Task: estimate the ML-r²SCAN+rVV10 result for MoNbTi (11-2) (space group C2/m).
Answer: work function 4.6 eV

Q: What does ML-r2SCAN give for Li24Ta14Be3Cr2 (space group I4/mmm)?
A: The estimated band gap is 0.0 eV.

Task: estimate the ML-HSE06 result for MgZnBeO3 (space group Pna21).
Answer: estimated band gap 4.8 eV

Q: What does ML-r²SCAN+rVV10 give for PbLiRb₂Cl₅ (space group Cmc2₁)?
A: The estimated band gap is 4.0 eV.

Q: What does ML-HSE06 give for the Au vacancy in AuCl₁₅ (space group P-1) (remark: further charges may be stable)?
A: The transition level above valence band (0/-1) is 1.4 eV.

Task: estimate the ML-r²SCAN+rVV10 result for the (001) surface of Ag2HgSiSe4 (space group I-42m).
Answer: surface energy 0.3 J/m²

Q: What does ML-r2SCAN give for Y₂MnSe₃S (space group Cm) (at 300 K)?
A: The isotopically pure lattice thermal conductivity is 2.0 W/(m K).

Task: estimate the ML model of a learned potential result for amorphous Si92Ta5Ti3 oxynitride with 20% N.
Answer: density 2.7 g/cm³

Q: What does ML-r2SCAN give for SrIrSi (space group P63/mmc)?
A: The plasma frequency is 5.2 eV.

Task: estimate the ML-r2SCAN result for CaLaAlHfO6 (space group P21).
Answer: electron effective mass 3 electron masses

Q: What does ML-r2SCAN give for the TaCr–a-HfO₂ interface (remark: a learned potential made the glass)?
A: The unrelaxed work of separation is 3.2 J/m².

Task: estimate the ML-r²SCAN+rVV10 result for bilayer MgCl2 (group 164) (remark: this method failed a lab check).
Answer: work of separation 0.17 J/m²